* Ce2CoSn6 in No. 65: ML-r²SCAN ε_2^inter(3 eV) 16
* Y3Au2Ge4 in No. 12: ML-r²SCAN ε_2^inter(3 eV) 14
* K3SnBi2 in Cmcm: ML-r2SCAN+rVV10 ε_2^inter(3 eV) 9
* Sc3Ir2PdAl3 in No. 189: ML-r²SCAN ε_2^inter(3 eV) 14
* Y2PtIn in No. 123: ML-r²SCAN ε_2^inter(3 eV) 11
* PtGaAl4 in No. 141: ML-r²SCAN ε_2^inter(3 eV) 24
* Pd3FeCo2 in No. 123: ML-r²SCAN ε_2^inter(3 eV) 13
* YMg5 in No. 189: ML-r²SCAN ε_2^inter(3 eV) 8
* Sc9GaAl2 in No. 123: ML-r²SCAN ε_2^inter(3 eV) 10
* Sc3PtInAl2Ge2 in No. 38: ML-r²SCAN ε_2^inter(3 eV) 18
* Nb5SiSe2 in No. 139: ML-r2SCAN+rVV10 ε_2^inter(3 eV) 15
* La2Pd9Mg in No. 123: ML-r²SCAN ε_2^inter(3 eV) 16
* OPd4Zn8 in No. 20: ML-r²SCAN ε_2^inter(3 eV) 10
* Ca6Mg13Zn21Sn6 in No. 72: ML-r²SCAN ε_2^inter(3 eV) 12
* Sr4NbZn2Ga4Si in No. 7: ML-r²SCAN ε_2^inter(3 eV) 12
* YW4Mo5 in No. 123: ML-r²SCAN ε_2^inter(3 eV) 22
* SrCaSi4 in No. 164: ML-r²SCAN ε_2^inter(3 eV) 16
* Cs2RbAg2F7 in No. 139: ML-r²SCAN ε_2^inter(3 eV) 0.16
* Au4GeB in No. 10: ML-r²SCAN ε_2^inter(3 eV) 11
* Hf15RuGe16 in No. 8: ML-r²SCAN ε_2^inter(3 eV) 16
* Co3Ni2Rh2 in No. 44: ML-r²SCAN ε_2^inter(3 eV) 16
* Ag12SnGeTe6S4 in C2/m: ML-r²SCAN ε_2^inter(3 eV) 8
* PdCu4 in No. 65: ML-r²SCAN ε_2^inter(3 eV) 8
* BaZnIn2Ge in No. 147: ML-r²SCAN ε_2^inter(3 eV) 17
* RhSrAu4 in No. 71: ML-r²SCAN ε_2^inter(3 eV) 10
* CaGaAl11 in No. 12: ML-r²SCAN ε_2^inter(3 eV) 10
* Ni3Po3As3Rh in No. 129: ML-r²SCAN ε_2^inter(3 eV) 14
* BeIn3Ga2 in No. 12: ML-r²SCAN ε_2^inter(3 eV) 10
* Ba2Sn4Al in No. 11: ML-r²SCAN ε_2^inter(3 eV) 15
* CaAu12Al6 in No. 166: ML-r²SCAN ε_2^inter(3 eV) 8
* AgAu5Sb in No. 123: ML-r²SCAN ε_2^inter(3 eV) 7.3
* SrLaAu2 in P-4m2: ML-r²SCAN ε_2^inter(3 eV) 4.5